Surrogate-model predictions

Task: estimate the ML-r2SCAN result for Zn migration by the vacancy mechanism in Si [Fd-3m] (diamond-cubic, on Si's site, paired with a vacancy of Si, charge 0).
Answer: migration barrier 1.42 eV

Q: What does ML-predicted HSE06 give for Li replacing Al adjacent to Si replacing Al (Li_Al–Si_Al) in corundum (alumina) (remark: shallow levels aren't counted)?
A: The ε(+/0) − E_v is 0.88 eV.

Task: estimate the ML-r2SCAN result for diffusion of interstitial Y in cuprite cuprous oxide (q = +3).
Answer: migration barrier 0.6 eV

Q: What does ML-predicted HSE06 give for diffusion of interstitial B in bixbyite yttrium oxide (q = +3)?
A: The migration barrier is 1.8 eV.

Task: estimate the ML-predicted HSE06 result for Re replacing Mo adjacent to Ta replacing Mo (Re_Mo–Ta_Mo) in molybdenite (molybdenum disulfide) [#194].
Answer: E_b (neutral pair from neutral constituents, energy released on pairing) 1.37 eV

Task: estimate the ML-estimated HSE06 result for Li replacing Hf adjacent to Si replacing Zr (Li_Hf–Si_Zr) in monoclinic ordered Hf0.5Zr0.5O2 [#7] (ordered alloy).
Answer: E_b (neutral pair from neutral constituents, energy released on pairing) 1.15 eV

Task: estimate the estimated HSE06 result for B replacing Hf adjacent to Lu replacing Hf (B_Hf–Lu_Hf) in baddeleyite-type hafnium oxide.
Answer: E_b (neutral pair from neutral constituents, energy released on pairing) 1.39 eV

Q: What does ML-HSE06 give for Sn replacing Al adjacent to an Al-site vacancy (Sn_Al–V_Al) in wurtzite aluminum nitride?
A: The E_b (Fermi level in the middle of the gap, energy released on pairing) is 1.81 eV.

Q: What does ML-predicted HSE06 give for H at an interstitial site adjacent to Na at an interstitial site (H_i–Na_i) in monoclinic gallium oxide?
A: The E_b (Fermi level at the conduction band minimum, energy released on pairing) is 0.01 eV.

Task: estimate the ML-HSE06 result for Hf replacing Si adjacent to Cr at an interstitial site (Hf_Si–Cr_i) in orthorhombic disilicon dinitride oxide [#36].
Answer: E_b (Hf_Si (q = 0) + Cr_i (q = +1) -> (Hf_Si-Cr_i) (q = +1), energy released on pairing) 0.43 eV

Q: What does surrogate HSE06 give for Au replacing Si adjacent to H at an interstitial site (Au_Si–H_i) in 4H-silicon carbide (remark: shallow levels aren't counted)?
A: The ε(−/2−) − E_v is 2.34 eV.

Task: estimate the estimated HSE06 result for Be replacing Mg adjacent to Li at an interstitial site (Be_Mg–Li_i) in cubic magnesium oxide [#225] (remark: shallow levels aren't counted).
Answer: ε(+/0) − E_v 5.64 eV

Q: What does surrogate HSE06 give for interstitial C adjacent to Na at an interstitial site (C_i–Na_i) in diamond (carbon) (remark: shallow levels aren't counted)?
A: The ε(+/0) − E_v is 2.4 eV.

Q: What does estimated HSE06 give for In replacing Ti adjacent to interstitial O (In_Ti–O_i) in rutile (titanium dioxide)?
A: The E_b (In_Ti (q = -1) + O_i (q = +2) -> (In_Ti-O_i) (q = +1), energy released on pairing) is 0.24 eV.

Task: estimate the surrogate HSE06 result for C replacing In adjacent to Hf replacing Ga (C_In–Hf_Ga) in CuAu-I ordered In0.5Ga0.5As (ordered alloy).
Answer: E_b (C_In (q = +1) + Hf_Ga (q = +1) + e⁻ -> (C_In-Hf_Ga) (q = +1), energy released on pairing) 0.07 eV

Q: What does surrogate HSE06 give for a vacancy of Te next to interstitial Co in zinc-blende CdTe [F-43m] (remark: shallow levels aren't counted)?
A: The ε(3+/+) − E_v is 0.6 eV.

Q: What does ML-estimated HSE06 give for S migration by the vacancy mechanism in BeO [P63mc] (wurtzite, on O's site, paired with a vacancy of O, charge 0)?
A: The migration barrier is 5.18 eV.

Task: estimate the surrogate HSE06 result for Cl on O's site next to Li on In's site in bixbyite In2O3 [Ia-3] (remark: shallow levels aren't counted).
Answer: ε(2+/+) − E_v 0.28 eV

Q: What does estimated HSE06 give for Fe migration by the interstitial mechanism in InGaZnO4 [P2/m] (ordered crystalline, charge +1)?
A: The migration barrier is 0.42 eV.

Task: estimate the surrogate HSE06 result for Ba replacing Ca adjacent to a F-site vacancy (Ba_Ca–V_F) in cubic calcium fluoride [#225].
Answer: E_b (Fermi level at the conduction band minimum, energy released on pairing) 0.42 eV

Q: What does ML-estimated r2SCAN give for diffusion of interstitial Cr in wurtzite gallium nitride (q = +2)?
A: The migration barrier is 1.47 eV.

Task: estimate the estimated HSE06 result for N replacing O adjacent to Ta replacing Sr (N_O–Ta_Sr) in antiferrodistortive strontium titanate (remark: shallow levels aren't counted).
Answer: ε(7+/6+) − E_v 1.16 eV

Task: estimate the surrogate HSE06 result for Cl replacing As adjacent to P replacing Ga (Cl_As–P_Ga) in zinc blende gallium arsenide.
Answer: E_b (neutral pair from neutral constituents, energy released on pairing) 1.35 eV

Q: What does ML-predicted HSE06 give for Se replacing P adjacent to K at an interstitial site (Se_P–K_i) in zinc blende indium phosphide [#216]?
A: The E_b (neutral pair from neutral constituents, energy released on pairing) is -0.37 eV.

Task: estimate the surrogate HSE06 result for Fe at an interstitial site adjacent to H at an interstitial site (Fe_i–H_i) in diamond-cubic germanium [#227].
Answer: E_b (Fe_i (q = +1) + H_i (q = -1) -> (Fe_i-H_i) (q = 0), energy released on pairing) 1.2 eV

Q: What does surrogate HSE06 give for Se replacing O adjacent to Zr replacing Si (Se_O–Zr_Si) in low quartz (silica) (remark: shallow levels aren't counted)?
A: The ε(−/2−) − E_v is 7.27 eV.

Q: What does surrogate HSE06 give for Ca replacing Sc adjacent to Ti replacing Sc (Ca_Sc–Ti_Sc) in C-type scandium oxide?
A: The E_b (Ca_Sc (q = -1) + Ti_Sc (q = 0) -> (Ca_Sc-Ti_Sc) (q = -1), energy released on pairing) is 0.11 eV.

Task: estimate the ML-estimated HSE06 result for Na replacing Ga adjacent to S replacing P (Na_Ga–S_P) in zinc blende gallium phosphide [#216].
Answer: E_b (Na_Ga (q = -2) + S_P (q = +1) -> (Na_Ga-S_P) (q = -1), energy released on pairing) 1.3 eV

Task: estimate the estimated HSE06 result for Ta migration by the interstitial mechanism in WS2 [P63/mmc] (bulk 2H, charge +2).
Answer: migration barrier 1.55 eV

Q: What does ML-estimated HSE06 give for Ga replacing As adjacent to C at an interstitial site (Ga_As–C_i) in zinc blende aluminum arsenide?
A: The E_b (Ga_As (q = 0) + C_i (q = 0) -> (Ga_As-C_i) (q = 0), energy released on pairing) is 1.6 eV.

Q: What does ML-HSE06 give for Y replacing Si adjacent to an O-site vacancy (Y_Si–V_O) in tetragonal hafnium silicate [#141] (remark: shallow levels aren't counted)?
A: The ε(−/2−) − E_v is 6.53 eV.

Task: estimate the ML-HSE06 result for Sr on Al's site next to interstitial Cr in rhombohedral LaAlO3 [R-3c].
Answer: E_b (Sr_Al (q = -1) + Cr_i (q = -1) -> (Sr_Al-Cr_i) (q = -2), energy released on pairing) 0.22 eV